README: all listed values are machine-learned estimates of what the stated method would give and should not be cited as calculations or measurements. Some random noise has been added.

We consider Mn at an interstitial site adjacent to F substituting for Si in SiGe, ordered as zinc blende (the real alloy is random) (remark: all defects neutral), for which the ML-predicted HSE06 pairwise binding energy is 2.3 eV.
The ML-predicted HSE06 result for the binding energy (separated minus paired, all defects neutral) of a defect pair in germanium with substitutional Cr on the Ge site next to interstitial Hf is 2.4 eV.
The ML-predicted HSE06 data give the defect-pair binding energy for SiGe, ordered as zinc blende (the real alloy is random) with Cu at a site normally held by Si sitting right next to a single Na atom replacing Si (remark: all defects neutral) as about 0.9 eV.
If you need the binding energy of the added interstitial for a vacancy with three Mg on neighbouring lattice sites in silicon after capturing an extra vanadium atom between lattice sites (remark: all defects neutral), ML-predicted HSE06 gives 2.12 eV.
Estimated neutral-state binding energy for In at a site normally held by Ge directly beside N at an interstitial site in SiGe, ordered as zinc blende (the real alloy is random) (ML-predicted HSE06): 1.2 eV.
The ML-predicted HSE06 data give the complex binding energy (sum of the two neutral formation energies minus that of the neutral pair) for the first-neighbour pair formed by one Cl atom in an interstitial position and Ga substituting for Si in silicon as about 1.0 eV.
The ML-predicted HSE06 binding energy for the W_Si substitutional defect directly beside the Hf_Si substitutional defect in SiGe (remark: all defects neutral) is 0.9 eV.
For substitutional Ni on the Ge site and the Zn_i defect on neighbouring sites in germanium, the pairing energy (isolated neutral defects minus neutral pair, positive if bound) at the ML-predicted HSE06 level of theory is 2.28 eV.
With exchange and correlation described by ML-predicted HSE06, the interstitial binding energy (relative to the existing neutral cluster and a distant neutral interstitial, positive if bound) for the defect in Si (Fd-3m) made by adding Sc at an interstitial site to the vacancy-dopant cluster TeV is 3.29 eV.
The ML-predicted HSE06 functional places the defect-pair binding energy (all species neutral, positive for attraction) for the nearest-neighbour configuration of Mn at a site normally held by Si and O substituting for Si in silicon at 1.7 eV.
Applied to a single Re atom replacing Si in the first coordination shell of substitutional Cr on the Ge site in SiGe, ordered as zinc blende (the real alloy is random), ML-predicted HSE06 gives the defect-pair binding energy (all species neutral, positive for attraction) as about 1.6 eV.
Q: What is the ML-predicted HSE06 defect-pair binding energy for the 1NN complex of an interstitial Ag atom with Zn at an interstitial site in SiGe, ordered as zinc blende (the real alloy is random) (remark: all defects neutral)? A: 0.7 eV.
In ML-predicted HSE06, the interstitial trapping energy associated with a monovacancy with one N substituted in its first shell in germanium after capturing interstitial vanadium (remark: all defects neutral) is 4.5 eV.
Applied to the 1NN complex of an extra Pd atom between lattice sites with interstitial Zr in SiGe, ordered as zinc blende (the real alloy is random), ML-predicted HSE06 gives the neutral-pair binding energy (positive when the pair is more stable than its separate neutral parts) as 1.3 eV.
For the neutral-pair binding energy (positive when the pair is more stable than its separate neutral parts) of the first-neighbour pair formed by O at an interstitial site and one In atom in place of a host Ge atom in SiGe, ML-predicted HSE06 yields 0.6 eV.
